Approximate values from a learned model (not simulated directly).

1. amorphous boron silicon zirconium calcium oxide (Si/(B+Si+Zr+Ca) = 0.42, Zr/(B+Si+Zr+Ca) = 0.1, Ca/(B+Si+Zr+Ca) = 0.06): ML-r2SCAN with HSE06's shift (remark: a learned potential made the glass; this method failed a lab check) predicted Tauc gap 6.17 eV
2. amorphous Sb-Nb-Ge-As (29 at.% Nb, 20 at.% Ge and 16 at.% As, balance Sb): ML-r2SCAN with HSE06's shift (remark: a learned potential made the glass; this method failed a lab check) predicted Tauc gap 1.43 eV
3. amorphous Hf79Si13Al8 oxynitride with 20% N: ML-r2SCAN with HSE06's shift (remark: a learned potential made the glass; this method failed a lab check) predicted Tauc gap 4.16 eV
4. amorphous Ta58Al42 oxide: ML-r2SCAN with HSE06's shift (remark: a learned potential made the glass; this method failed a lab check) predicted Tauc gap 4.86 eV
5. amorphous zirconium titanium lanthanum silicon oxide (La/(Zr+Ti+La+Si) = 0.16, Ti/(Zr+Ti+La+Si) = 0.15, Si/(Zr+Ti+La+Si) = 0.11): ML-r2SCAN with HSE06's shift (remark: a learned potential made the glass; this method failed a lab check) predicted Tauc gap 4.58 eV
6. amorphous As-Te-Sb (41 at.% Te and 14 at.% Sb, balance As): ML-r2SCAN with HSE06's shift (remark: a learned potential made the glass; this method failed a lab check) predicted Tauc gap 0.62 eV
7. amorphous Sb69Ge6Te25: ML-r2SCAN with HSE06's shift (remark: a learned potential made the glass; this method failed a lab check) predicted Tauc gap 0.27 eV
8. amorphous Se-As-Ge (29 at.% As and 7 at.% Ge, balance Se): ML-r2SCAN with HSE06's shift (remark: a learned potential made the glass; this method failed a lab check) predicted Tauc gap 1.66 eV
9. amorphous Si46Mg20Zr19Al15 oxide: ML-r2SCAN with HSE06's shift (remark: a learned potential made the glass; this method failed a lab check) predicted Tauc gap 5.78 eV
10. amorphous silicon lithium oxide (Si0.96Li0.04O1.94): ML-r2SCAN with HSE06's shift (remark: a learned potential made the glass; this method failed a lab check) predicted Tauc gap 7.88 eV
11. amorphous lanthanum silicon zirconium oxide (Si/(La+Si+Zr) = 0.29, Zr/(La+Si+Zr) = 0.1): ML-r2SCAN with HSE06's shift (remark: a learned potential made the glass; this method failed a lab check) predicted Tauc gap 5.59 eV
12. amorphous Bi36B34Co30 oxide: ML-r2SCAN with HSE06's shift (remark: a learned potential made the glass; this method failed a lab check) predicted Tauc gap 3.78 eV